Neural-network predictions for real and hypothetical materials

| Formula | Space group | Method | ΔEf [eV per atom] |
|---|---|---|---|
| Mn4SSe7 | Pnma, No. 62 | ML-r2SCAN | -0.6 |
| Au2H5Zr2 | Cm, No. 8 | ML-r2SCAN | -0.4 |
| Pb16PdTi15O48 | R3 | ML-HSE06 | -2.3 |
| CdInIr2Mg4 | Pa-3, No. 205 | ML-r2SCAN | -0.3 |
| NaSi4Sr3 | Pmm2, No. 25 | ML-r2SCAN | -0.4 |
| Au4Hf3 | I4/mmm, No. 139 | ML-r2SCAN | -0.6 |
| PdRhSi4 | Fddd, No. 70 | ML-r2SCAN | -0.4 |
| AgCeGa4 | Cmcm, No. 63 | ML-r2SCAN | -0.4 |
| Sc6Ni3Ge18Pd | Pm | ML-r2SCAN | -0.4 |
| Fe3Ge2Sc3Si | P-62m, No. 189 | ML-r2SCAN | -0.6 |
| LuNb8O32Pr7 | C2, No. 5 | ML-r2SCAN | -3.4 |
| Cu4Pd22Rh | R-3m | ML-r2SCAN | 0.0 |